So the ML-estimated resistivity of Ti₃CoS₆ (No. 182) is 290 μΩ cm.

In C₂O₃ the ML-estimated elastic stiffness constant C12 is 15.4 gigapascals at room temperature.

In contrast, ErSe₃Sm has an ML-estimated fundamental gap of 1.60 eV.

Sr₃NiSnAs₃P is characterized by a room-temperature ML-estimated Debye temperature of 219 K.

Specification: ML-estimated formation energy of Eu₂Cl₀.₉₂F₀.₀₈O₂ (No. 164), -3.31 eV/atom

Y₂CoSn₈ exhibits an ML-estimated θ_D of 242 K.

ML-estimated band gap E_g of Cu₀.₉₈K₀.₀₂YbCoS₄ is 0.38 eV at RT.

The ML-estimated bandgap of CaO₀.₆S₀.₄ lies near 3.25 eV.